Estimates from a network trained on simulations for real and hypothetical materials.

* PbTe3 [R32, No. 155]: ML-r²SCAN+rVV10 formation energy -0.14 eV per atom